{"formula": "Sr3TeO6", "sg": "R3", "xc": "ML-r2SCAN+U and HSE06", "electronic permittivity": 3.21}
{"formula": "Pd2PtGa", "sg": "P4/mmm", "xc": "ML-DFT-r2SCAN", "predicted band gap [eV]": 0.00}
{"formula": "Zn4CoBi2", "sg": "I4/mcm", "xc": "ML-DFT-r2SCAN", "predicted band gap [eV]": 0.00}
{"formula": "Te-S-Ge-Se glass (30 at.% S, 16 at.% Ge and 12 at.% Se, balance Te)", "xc": "ML-r2SCAN with HSE06's shift", "remark": "a learned potential made the glass; this method failed a lab check", "predicted Tauc gap [eV]": 0.96}